ZrMoPt4 (space group Cm, No. 8) by ML-r2SCAN -> interband contribution to ε2 at 3 eV 25.5
Ba3Pt2In2Zn4 (space group P-3m1, No. 164) by ML-r2SCAN -> interband contribution to ε2 at 3 eV 7.55
Li4DyPbS (space group P-31m, No. 162) by ML-r²SCAN+rVV10 -> interband contribution to ε2 at 3 eV 8.6
Nb4SeN2As (space group P-6m2, No. 187) by ML-r2SCAN -> interband contribution to ε2 at 3 eV 14.7
V3ZnB4 (space group Pmmm, No. 47) by ML-r2SCAN -> interband contribution to ε2 at 3 eV 14.9
Ca2Sc4CuNi4Pd11 (space group Pmn21, No. 31) by ML-r2SCAN -> interband contribution to ε2 at 3 eV 13.7
CaNi2 (space group P6/mmm, No. 191) by ML-r2SCAN -> interband contribution to ε2 at 3 eV 12.1
Hf2NiAs (space group Amm2, No. 38) by ML-r2SCAN -> interband contribution to ε2 at 3 eV 13.5
TiAlBe4 (space group Immm) by ML-r2SCAN -> interband contribution to ε2 at 3 eV 14.3
Au3Zn2Ga2 (space group R-3m, No. 166) by ML-r2SCAN -> interband contribution to ε2 at 3 eV 10.8
Sc4AgAu5 (space group P4/mmm, No. 123) by ML-r2SCAN -> interband contribution to ε2 at 3 eV 7.9
TaMgP (space group Pnma, No. 62) by ML-r2SCAN -> interband contribution to ε2 at 3 eV 14.4
MnRh3Zr2 (space group P-3m1, No. 164) by ML-r2SCAN -> interband contribution to ε2 at 3 eV 16.8
Mg3ZnAl (space group C2/m, No. 12) by ML-r2SCAN -> interband contribution to ε2 at 3 eV 6.77
Y2Pd (space group I4/mmm, No. 139) by ML-r2SCAN -> interband contribution to ε2 at 3 eV 6.53
Hf4FNS2 (space group P-3m1, No. 164) by ML-r2SCAN -> interband contribution to ε2 at 3 eV 10.3
ScPt2Al2 (space group P4/nmm, No. 129) by ML-r2SCAN -> interband contribution to ε2 at 3 eV 9.8
Mn3Co2Pt2 (space group C2/c, No. 15) by ML-r2SCAN -> interband contribution to ε2 at 3 eV 17.7
Pt2Ti6SiAs (space group R-3m) by ML-r2SCAN -> interband contribution to ε2 at 3 eV 14.3
SmMgMn2Pd17 (space group P3m1, No. 156) by ML-r2SCAN -> interband contribution to ε2 at 3 eV 13.0
Ca8ZnCu2 (space group P-3m1, No. 164) by ML-r2SCAN -> interband contribution to ε2 at 3 eV 2.63
CaSe2Si2 (space group P4/nmm) by ML-r2SCAN -> interband contribution to ε2 at 3 eV 8.4
Al8Ge (space group I4/mmm, No. 139) by ML-r2SCAN -> interband contribution to ε2 at 3 eV 7.40
HfZn2Al5 (space group C2/m, No. 12) by ML-r2SCAN -> interband contribution to ε2 at 3 eV 24.0